A fitted model's guesses for materials that may not exist (not simulated directly)

When Rh2Pd3P4 (Pmmn, #59) is calculated with ML-r2SCAN+rVV10, the energy of formation is -0.58 eV/atom.
When HfNb3Co4 (P4/mmm, #123) is calculated with ML-r2SCAN, the energy of formation is -0.19 eV/atom.
When CoB3 (P2_1/m, #11) is calculated with ML-r2SCAN, the energy of formation is -0.08 eV/atom.
When SrIr2Zn2 (I4/mmm, #139) is calculated with ML-r2SCAN, the energy of formation is -0.30 eV/atom.
We ran ML-r2SCAN on Fe6CoIn (Cmmm) and found that its energy of formation is 0.04 eV/atom.
When NaLa2Sb3O11 (Pn-3) is calculated with ML-r2SCAN, the energy of formation is -2.31 eV/atom.
We ran ML-r2SCAN on NbNiAg (P4/nmm, #129) and found that its energy of formation is -0.02 eV/atom.
We ran ML-r2SCAN on ScCo2Si2 (P4/nmm, #129) and found that its energy of formation is -0.64 eV/atom.
We ran ML-PBEsol on Zr8Hf3O4 (C2/m, #12) and found that its energy of formation is -1.52 eV/atom.
When TiSn6Mg5 (Cmmm, #65) is calculated with ML-r2SCAN, the energy of formation is -0.08 eV/atom.
When Sr3YMg4Sc4Rh8 (I4/mmm, #139) is calculated with ML-r2SCAN, the energy of formation is -0.62 eV/atom.
When CsMnMo2O8 (C2/m, #12) is calculated with ML-r2SCAN+U, the energy of formation is -2.05 eV/atom.